Estimates for ideal, clean interfaces

According to estimated r2SCAN+rVV10, a Li(100)/ScTaO4(11-1) junction (remark: this method failed a lab check: work of separation) has a work per unit area to separate the interface into two free surfaces of 1.17 J/m^2. According to estimated r2SCAN+rVV10, a Nb4N5(001)/Ag2O(100) junction (remark: this method failed a lab check: work of separation) has a work per unit area to separate the interface into two free surfaces of 3.29 J/m^2. At the estimated r2SCAN+rVV10 level, a PbTe(111)/BaTe3(101) junction shows a work per unit area to separate the interface into two free surfaces of 0.44 J/m^2. According to estimated r2SCAN+rVV10, a BAsO4(100)/CaTe(100) junction has a work per unit area to separate the interface into two free surfaces of 0.5 J/m^2. According to estimated r2SCAN+rVV10, a Ru2B3(10-12)/MgPd(100) junction has a work per unit area to separate the interface into two free surfaces of 3.31 J/m^2. According to estimated r2SCAN+rVV10, a hexagonal CdS(11-20)/In2Ge2O7(010) junction has a work per unit area to separate the interface into two free surfaces of 0.93 J/m^2. According to estimated r2SCAN+rVV10, a hexagonal Co(0001)/Y3TaO7(110) junction (remark: this method failed a lab check: work of separation) has a work per unit area to separate the interface into two free surfaces of 1.55 J/m^2. At the estimated r2SCAN+rVV10 level, a HoRh(111)/Mo5Si3(110) junction shows a work per unit area to separate the interface into two free surfaces of 3.91 J/m^2. At the estimated r2SCAN+rVV10 level, a LaSb(100)/Mo3Al2C(110) junction shows a work per unit area to separate the interface into two free surfaces of 1.95 J/m^2. According to estimated r2SCAN+rVV10, Ti(0001) on TiSi(110) (FeB structure) (remark: this method has passed no lab check, and failed one on pairs that react) has a reversible work per unit area to separate the interface into two free surfaces of 3.85 J/m^2. According to estimated r2SCAN+rVV10, a Na2Te(110)/rhombohedral Al2O3(01-12) junction has a work per unit area to separate the interface into two free surfaces of 0.51 J/m^2. At the estimated r2SCAN+rVV10 level, an Ag(100)/Zr5Al3C(10-10) junction shows a work per unit area to separate the interface into two free surfaces of 2.86 J/m^2. At the estimated r2SCAN+rVV10 level, NiAl(110) on CaZrO3(001) (orthorhombic perovskite structure) (remark: this method failed a lab check: a work of adhesion's change between two substrates) shows a reversible work per unit area to separate the interface into two free surfaces of 1.35 J/m^2. According to estimated r2SCAN+rVV10, a TlCl(100)/Rb3AuO(110) junction has a work per unit area to separate the interface into two free surfaces of 0.61 J/m^2. According to estimated r2SCAN+rVV10, a TiAl3(101)/YZn(100) junction has a work per unit area to separate the interface into two free surfaces of 3.19 J/m^2. According to estimated r2SCAN+rVV10, a NiMnSb(111)/Nb3Se4(10-10) junction has a work per unit area to separate the interface into two free surfaces of 1.76 J/m^2.